{"formula": "NaTmS2 (10-14) grown on P (010)", "xc": "ML-r²SCAN+rVV10 with HSE06 band edges", "remark": "4f levels left out", "ΔE_c (film relative to the substrate) [eV]": 1.65}
{"formula": "BaZrO3 (110) grown on Cu2CdSiS4 (010)", "xc": "ML-r²SCAN+rVV10 with HSE06 band edges", "ΔE_c (film relative to the substrate) [eV]": 0.52}